Crystal & Symmetry & Method & Result \\
\hline
K2PdP2S6 & Pnma & ML-r²SCAN+rVV10 & hole mass 2.18 m_e \\
BaZnOSe & Cmcm & ML-HSE06 with spin-orbit coupling where it matters, averaged at 300 K, over all directions & mean hole mass in HSE06 0.63 mₑ \\
BaYAgTe3 & P2_1/m & ML-r²SCAN+rVV10 & hole mass 0.57 m_e \\
CsH5N2O8 & C2/c & ML-r²SCAN & hole mass 25.9 m_e \\
PmAlSO6 & P-4 & ML-r²SCAN & hole mass 4.7 m_e \\
ordered Cs0.5Rb0.5BF4 & R-3m & ML-r²SCAN & hole mass 24.7 m_e \\
Ca4HfO6 & R-3c & ML-r²SCAN & hole mass 2.73 m_e \\
K3Ca3PaSn2MoO11 & P-3m1 & ML-r²SCAN & hole mass 2.97 m_e \\
GeTa2O6 & Cc & ML-r²SCAN & hole mass 2.84 m_e \\
Ca6Er2Sc4Be3O18 & C2/c & ML-r²SCAN+rVV10, averaged at 300 K & mean hole mass 2.94 mₑ \\
Sr2PaVS6 & P21/c & ML-r²SCAN & hole mass 4.9 m_e \\
SnGaBrCl4 & P-1 & ML-r²SCAN+U+rVV10 & hole mass 1.88 m_e \\
GeC & Aem2 & an ML model of a calculation of effective masses (r²SCAN on HSE06's structure, without spin-orbit coupling) & mean hole mass 0.62 mₑ \\
RbIn4AsSe5 & R3m & ML-r²SCAN & hole mass 1.05 m_e \\
SrCaAs4O12 & P-1 & ML-r²SCAN & hole mass 10.3 m_e \\
Ca7OsO16 & P1 & ML-r²SCAN+U & hole mass 10.0 m_e \\
B7C6N7 & R3m & ML-r²SCAN & hole mass 0.58 m_e \\
LiBaNpTe3 & Cmcm & ML-r²SCAN+rVV10 & hole mass 1.14 m_e \\
C6H4RbNO3 & P2_1/c & ML-r²SCAN+rVV10 & hole mass 12.1 m_e \\
tripotassium hydrogen diselenate & C2/c & ML-r²SCAN & hole mass 13.4 m_e \\
RaClF & P4/nmm & ML-r²SCAN+rVV10 & hole mass 3.3 m_e \\
BaSm2ZnO5 & Pnma & ML-r²SCAN & hole mass 1.30 m_e \\
KCdInAs2 & C2/m & ML-r²SCAN+rVV10 & hole mass 0.53 m_e \\
TlSnBr3 & Cmcm & ML-r²SCAN+rVV10 & hole mass 0.65 m_e \\
Mg2Zn4Te3Se3 & P-1 & ML-r²SCAN & hole mass 0.71 m_e \\
ordered MgTe0.75Se0.25 & P-4m2 & ML-r²SCAN+rVV10 & hole mass 1.03 m_e \\
Tl8Zn7NiAg8F48 & I222 & ML-r²SCAN+U & hole mass 14.6 m_e \\
RbNbOBr2Cl2 & C2 & ML-r²SCAN+rVV10 & hole mass 2.67 m_e \\
C4H7N5O2 & P2_1/c & ML-r²SCAN+rVV10 & hole mass 7.8 m_e \\
Sr3Ti2Sn13O24 & P-62c & ML-r²SCAN+rVV10, averaged at 300 K & mean hole mass 3.01 mₑ \\
NaYIn2Br6 & R3 & ML-r²SCAN+rVV10 & hole mass 2.65 m_e \\
C6H4F4GaNSTe & P-1 & ML-r²SCAN+rVV10 & hole mass 2.85 m_e \\